Surrogate-model predictions

tetragonal WSi2 (001) on an orthorhombic Ru5Si3 (010) substrate was studied in ML-r2SCAN+rVV10, where its work of interfacial separation equals 4.15 J m-2.

Within ML-r2SCAN+rVV10, tetragonal NbP (103) on a SnSe (100) (Pnma) substrate (remark: this method failed a lab check: work of separation) is found to have a work of interfacial separation of 0.65 J m-2.

Within ML-r2SCAN+rVV10, orthorhombic TaNi3 (010) on a cubic ZrO2 (111) substrate (remark: this method failed a lab check: work of separation) is found to have a work of interfacial separation of 2.37 J m-2.

Within ML-r2SCAN+rVV10, cubic InP (110) on an antifluorite K2Te (110) substrate is found to have a work of interfacial separation of 0.57 J m-2.

Within ML-r2SCAN+rVV10, TiSi2 (111) (Fddd) on a tetragonal ZrH2 (101) substrate is found to have a work of interfacial separation of 2.04 J m-2.

Within ML-r2SCAN+rVV10, I4/mmm ZrH2(101) on I4/mmm La2BiO2(103) is found to have a work of interfacial separation of 1.15 J m-2.

Within ML-r2SCAN+rVV10, orthorhombic PtGe2 (110) on a rhombohedral RbTmS2 (10-14) substrate (remark: this method failed a lab check: work of separation) is found to have a work of interfacial separation of 0.76 J m-2.

trigonal Ti6O (0001) on a SiO2 (101) (I-42d) substrate was studied in ML-r2SCAN+rVV10 (remark: this method failed a lab check: work of separation), where its work of interfacial separation equals 3.47 J m-2.